Surrogate-model predictions

Compound; Functional; Remark; Work of separation [J/m²]
Pbcn W2C(010)/C2/m MgV2O6(001) interface; ML-r²SCAN+rVV10; this method failed a lab check: work of separation; 2.47
R-3 BiI3(01-12)/P6_3/mmc Li3P(10-10) interface; ML-r²SCAN+rVV10; -; 0.78
P63/mmc Sr(10-10) on Fd-3m C(110); ML-r²SCAN+rVV10; this method failed a lab check: work of separation; 2.63
I4/mmm SrGa4(103) on I-42d MgGeAs2(110); ML-r²SCAN+rVV10; this method failed a lab check: work of separation; 1
Pm-3m ScAl3(100) on Fm-3m HoAs(100); ML-r²SCAN+rVV10; -; 1.76
I-42m V3S(101)/P4_2/mnm ZnSb2O6(101) interface; ML-r²SCAN+rVV10; this method failed a lab check: work of separation; 3.52
Cu(111) on NaCl(001) (rock salt structure); ML-r²SCAN+rVV10; this method failed a lab check: a work of adhesion's change between two substrates; 0.43
Fm-3m Pd(111)/Pnma SrCaSi(001) interface; ML-r²SCAN+rVV10; this method failed a lab check: work of separation; 3.03
Im-3m Fe(110)/F-43m NbRuSb(110) interface; ML-r²SCAN+rVV10; this method failed a lab check: work of separation; 3.83
R-3c LaAlO3(0001) on Pnma YFeO3(110); ML-r²SCAN+rVV10; -; 3.95
Fddd TiGe2(010)/R-3m LiPb(11-20) interface; ML-r²SCAN+rVV10; -; 1.14
I-42d SiO2(110)/Fdd2 Ag2O3(010) interface; ML-r²SCAN+rVV10; -; 2.04
La(001) bonded to NiGe(011); ML-r²SCAN+rVV10; this method has passed no lab check, and failed one on pairs that react; 2.79
P6_3/mmc Tc(0001)/Pna2_1 ZnCl2(110) interface; ML-r²SCAN+rVV10; this method failed a lab check: work of separation; 0.96
Cmcm ZrSi(111)/I4/mmm Gd2BiO2(103) interface; ML-r²SCAN+rVV10; -; 1.52
C2/m NbSb2(10-1)/Pnma BaSi2O5(100) interface; ML-r²SCAN+rVV10; this method failed a lab check: work of separation; 0.29
P-62m Pd2Ge(11-21) on C2/m As2Te3(100); ML-r²SCAN+rVV10; this method failed a lab check: work of separation; 0.95
TiAl(101) bonded to TaN-terminated tungsten carbide-structured TaN(10−11); ML-r²SCAN+rVV10; this method has passed no lab check, and failed one on pairs that react; 3.82
P6/mmm La10Si8O3(10-10)/Pm-3m LaCd(111) interface; ML-r²SCAN+rVV10; -; 1.74
Fm-3m NbN(100) on P6/mmm NdGa2(0001); ML-r²SCAN+rVV10; -; 1.96
Pm-3m FeNi3(111)/P4_2/mnm V8N(100) interface; ML-r²SCAN+rVV10; -; 5.6
P6/mmm BaAg5(0001)/Pnma GeSe(100) interface; ML-r²SCAN+rVV10; this method failed a lab check: work of separation; 0.91
P-3m1 HfS2(0001)/Pmn2_1 Cu2ZnSiS4(010) interface; ML-r²SCAN+rVV10; -; 0.37
Fm-3m RbBr(100) on I-43d Sc4C3(100); ML-r²SCAN+rVV10; -; 0.72
Imma Zn2SnO4(010) [spinel (110)] on Fm-3m Xe(110); ML-r²SCAN+rVV10; -; 0.26
P-3m1 MgBe2N2(10-11) on Immm CsS(011); ML-r²SCAN+rVV10; -; 0.31
P-3m1 CaMg2N2(0001)/P-3m1 MgBe2N2(0001) interface; ML-r²SCAN+rVV10; -; 0.54
Pm-3n Nb3Sn(100)/Pnma MoGe2(101) interface; ML-r²SCAN+rVV10; -; 3.68
Im-3m Nb(110)/I4/m Ga2Te5(121) interface; ML-r²SCAN+rVV10; this method failed a lab check: work of separation; 2.83
Pnma ScAlO3(001)/P2_1/m ZrS3(001) interface; ML-r²SCAN+rVV10; -; 0.41
Imm2 Cu2GeTe3(121)/Fd-3m LaRu2(111) interface; ML-r²SCAN+rVV10; -; 2.54
Fm-3m TbAs(100) on Pnnm NiSb2(101); ML-r²SCAN+rVV10; -; 0.89